Neither calculated nor measured, every value below is a machine-learned model's estimate of what the named method would find. Some random noise has been added.

Going by ML-r2SCAN meta-GGA, the dopant segregation energy (positive if the dopant prefers the semiconductor interior to every interface site) for substitutional Be on the Si site at the junction of a-Nb$_{0.9}$Ti$_{0.1}$O$_{2.45}$ and SiGe (001) (remark: an idealized interface; a learned potential made the glass) should be about -1.09 eV.
Method: ML-r2SCAN meta-GGA; property: segregation energy per atom (most stable interface position minus a position inside the semiconductor); structure: an interface between TaGe$_2$ (CrSi2 type) and Si (001) containing substitutional Sn on the Si site (remark: an idealized interface); value: -0.67 eV.
Property: segregation energy; system: the Be_Si substitutional defect at the boundary between Si (110) and a film of Ru (remark: an idealized interface); ML-r2SCAN meta-GGA value: -2.8 eV.
Our ML-r2SCAN meta-GGA estimate of the segregation energy (minimum dopant energy over interface sites minus its energy within the semiconductor) for the a-SrO/SiGe (001) interface with the Pt_i defect (remark: an idealized interface; a learned potential made the glass) is -1.8 eV.
The predicted dopant segregation energy (best interface site relative to the semiconductor interior, negative if the interface is preferred) for the W interstitial where Pt$_2$Ge meets Ge (111) (remark: an idealized interface), using ML-r2SCAN meta-GGA, is -2.5 eV.
The value we adopt for the ML-r2SCAN meta-GGA segregation energy of Mg at a site normally held by Ge at the interface of Ge (001) with an overlayer of GdSi (remark: an idealized interface) is -1.8 eV.
System: the Cl_i defect at the Si (110) face beneath a layer of BaGe$_6$ (relaxed from COD 4341768) (remark: an idealized interface); functional: ML-r2SCAN meta-GGA; dopant segregation energy (positive if the dopant prefers the semiconductor interior to every interface site): -5.5 eV.
The short answer is that the ML-r2SCAN meta-GGA dopant segregation energy (positive if the dopant prefers the semiconductor interior to every interface site) for the ErS/Si (111) interface with a substitutional Sn atom (remark: an idealized interface) is -0.1 eV.
Property: segregation energy (dopant energy at the best interface site minus that inside the semiconductor); system: Bi on the Ge sublattice at the interface between NbN and Ge (001) (remark: an idealized interface); ML-r2SCAN meta-GGA value: -1.0 eV.
What does ML-r2SCAN meta-GGA give for the segregation energy (negative when the best interface site is more stable than a site inside the semiconductor) of one Li atom in an interstitial position at an interface site in the Re/Si (111) stack (remark: an idealized interface)? -0.29 eV.
Turning to Co at an interstitial site sitting between the a-Sc$_2$O$_3$ film and the Si$_3$Ge (001) surface (remark: an idealized interface; a learned potential made the glass), the ML-r2SCAN meta-GGA segregation energy (final minus initial energy as the dopant leaves the semiconductor interior for the best interface site) amounts to -0.04 eV.
According to ML-r2SCAN meta-GGA, the best-site segregation energy for substitutional In on the Si site at the interface of SiGe (110) with an overlayer of Ni$_2$Si (remark: an idealized interface) equals about -0.5 eV.
This section concerns an interstitial F atom at the Sc$_5$Sn$_3$/Si (001) interface (remark: an idealized interface), whose interface segregation energy (referenced to the dopant inside the semiconductor, negative if the best interface site attracts it) in ML-r2SCAN meta-GGA is -3.6 eV.
